Approximate values from a learned model for possibly hypothetical materials (not first-principles results):

ML-DFT (r2SCAN) run on Li2AlHF4 (P4/mmm), (100) surface finished: ionization potential = 6.67 eV
ML-r²SCAN+rVV10 run on P₁₂MoO₃₃ (C2), (100) surface plane finished: ionization potential = 8.34 eV
ML-DFT (r2SCAN) run on ZnCu₂SiTe₄ (I4̄2m), (100) surface plane finished: ionization potential = 4.83 eV
ML-DFT (r2SCAN) run on BaAl₂S₄ (barium thioaluminate) (Cccm), (011) surface plane finished: ionization potential = 6.57 eV
ML-DFT (r2SCAN) run on Ti₃Cs₂O₇ (P2₁/m), (100) surface plane finished: ionization potential = 3.65 eV
ML-r²SCAN+rVV10 run on Ba3CaRuO6 (R-3c), (11-26) surface finished: ionization potential = 2.38 eV
ML-r²SCAN+U run on VNi₁₂Ca₇O₃₂ (P1), (111̄) surface plane finished: ionization potential = 5.43 eV
ML-DFT (r2SCAN) run on Ag₂Zn₄Tl₂MnSe₇ (P1̄), (100) surface plane finished: ionization potential = 4.81 eV